formula & symmetry & functional & estimated bandgap [eV] \\
\hline
orthorhombic Sr4SbWO8 & #65 & ML-HSE06 & 1.03 \\